Estimated by a model fitted to DFT

Within ML-estimated r²SCAN+rVV10, a film of cubic V₃Sb(110) on orthorhombic LaInO₃(100) (remark: this method failed a lab check: work of separation) is found to have a work of separation W_sep of 3.31 J/m².
Within ML-estimated r²SCAN+rVV10, a film of cubic SnTe(110) on SnSe(100) (Pnma) is found to have a work of separation W_sep of 0.41 J/m².
a film of orthorhombic Pd₃Te₂(010) on hexagonal NbSi₂(101̄0) was studied in ML-estimated r²SCAN+rVV10, where its work of separation W_sep equals 2.97 J/m².
Within ML-estimated r²SCAN+rVV10, a film of cubic MgAg(111) on hexagonal PbI₂(0001) [4H polytype] (remark: this method failed a lab check: work of separation) is found to have a work of separation W_sep of 0.32 J/m².
Within ML-estimated r²SCAN+rVV10, the CoAl(110)–CaWO₄(001) interface (remark: this method failed a lab check: a work of adhesion's change between two substrates) is found to have a work of separation W_sep of 0.64 J/m².
Within ML-estimated r²SCAN+rVV10, Pm-3m ThTe(111) on P-3m1 BaMg2Sb2(0001) (remark: this method failed a lab check: work of separation) is found to have a work of separation W_sep of 1.19 J/m².
a film of tetragonal TiGa₃(112) on cubic HfB₁₂(100) was studied in ML-estimated r²SCAN+rVV10, where its work of separation W_sep equals 3.25 J/m².
a film of hexagonal YCuO₂(112̄2) on orthorhombic PtGeSe(010) was studied in ML-estimated r²SCAN+rVV10, where its work of separation W_sep equals 0.92 J/m².